Ca3CuIrO6 (C2/c, #15), V_Cu⁰ defect, Cu-rich regime
functional: ML-r2SCAN
defect formation energy: 0.9 eV

CuO7PbTe2 (Pbcm, #57)
functional: ML-PBE0
remark: without LO-TO splitting
top optical phonon: 807 cm⁻¹